Machine-learning estimates for possibly hypothetical materials (not simulated directly)

compound; symmetry; case; functional; ionization potential [eV]
MnSBr2; P21/c; (100) surface, from the bulk band edges; ML-r²SCAN; 6.33
Tl2PbSeO4; P-3; (10-11) surface, from the bulk band edges; ML-HSE; 5.49
PdAl₂O₅(110) surface; C2/c, monoclinic; from the bulk band edges; ML-r²SCAN+rVV10; 7.45
EuB₄O₇ (europium(II) tetraborate); Pnma, orthorhombic; (100)-oriented surface, from the bulk band edges; ML-r²SCAN; 3.21